Approximate values: calculated results with some random noise added.

As for AlSb(001) with a ScSi overlayer (remark: this method failed a lab check: a barrier's change between two contacts on one III–V crystal; this method failed a lab check: a barrier's change between two nitrides or other such compounds on Si or Ge), the hole barrier with approximate r²SCAN with HSE06 band edges comes out at 1.0 eV.
In the approximate r²SCAN (VASP, relaxed) description of Si-site Ga at the junction of amorphous Ti0.50(Si,Ge)0.50 with Si0.5Ge0.5 (sample no. 14, layer 2, site no. 1, local environment: 2 Ge, 2 Si), the shift of the electron barrier is 0.19 eV.
The approximate HSE06 prediction for the transition level above valence band (0/-1) of As on Si's site next to Mg on Si's site in alpha-quartz SiO2 (P3221) is about 2.38 eV.
According to approximate r²SCAN+rVV10 with HSE06 band edges, the valence offset (film less substrate) for I4/mmm Sr4P2O(001) on Pnma GeS(001) equals 0.79 eV.
Approximate r²SCAN | lead occupying Ge or Si lattice sites at the interface of Si0.5Ge0.5 on (001)-oriented silicon (1.69·10¹⁴ at./cm²) (remark: the alloy is an ordered stand-in) | segregation energy (from the interior of Si) | about -0.01 eV
Based on approximate r²SCAN, the segregation energy (from the interior of In0.5Al0.5As) for Cd in place of Al, Ga or In at the interface of In0.5Al0.5As on In0.5Ga0.5As(001) (0.72×10¹⁴ per cm²) is estimated at -0.21 eV.
The value we adopt for the approximate r²SCAN segregation energy (from the interior of GaAs) of In0.25Ga0.75As on GaAs(001) with Cu incorporated interstitially at the interface (0.78·10¹⁴ at./cm²) is about -0.1 eV.
For a system consisting of Al_Ga-Mg_Ga in wurtzite GaN, the approximate HSE06 binding energy (positive if they attract) (Fermi level at the conduction band's bottom) is about 0.4 eV.
What does approximate HSE06 give for the binding energy (positive if they attract) (between neutral defects) of N_O-V_O in alpha-quartz GeO2 (remark: N_O–v_O(0) has rearranged away from the named sites)? about 1.2 eV.
For the segregation energy per defect of a Σ27(115) grain boundary in Cu, second form, with O for its roomy atom, approximate r²SCAN yields -1.30 eV.
For diffusion of interstitial K in diamond-cubic C (Fd-3m, +1 charge state), the approximate r²SCAN migration barrier (in all three dimensions) is about 2.58 eV.
